Machine-learning estimates, not calculations

the cubic Rb$_2$SnCl$_6$ (111)/cubic C (110) interface was studied in estimated r2SCAN+rVV10, where its work of separation equals 0.3 J/m².
the trigonal CaMg$_2$Bi$_2$ (0001)/orthorhombic CaZrO$_3$ (010) interface was studied in estimated r2SCAN+rVV10, where its work of separation equals 1.3 J/m².
Within estimated r2SCAN+rVV10, the cubic TaIr$_3$ (100)/tetragonal WB (112) interface is found to have a work of separation of 5.3 J/m².
the cubic Li (110)/tetragonal NbGa$_3$ (112) interface was studied in estimated r2SCAN+rVV10, where its work of separation equals 1.9 J/m².
the cubic InP (110)/orthorhombic LaYO$_3$ (001) interface was studied in estimated r2SCAN+rVV10, where its work of separation equals 1.4 J/m².
the cubic GeTe (100)/rhombohedral CaSnF$_6$ (11$\bar{2}$0) interface was studied in estimated r2SCAN+rVV10, where its work of separation equals 0.3 J/m².
Within estimated r2SCAN+rVV10, the tetragonal CoGa$_3$ (001)/tetragonal SrGa$_4$ (112) interface is found to have a work of separation of 2.2 J/m².
the cubic NbN (100)/cubic AgSbF$_6$ (100) interface was studied in estimated r2SCAN+rVV10 (remark: this method failed a lab check: work of separation), where its work of separation equals 2.3 J/m².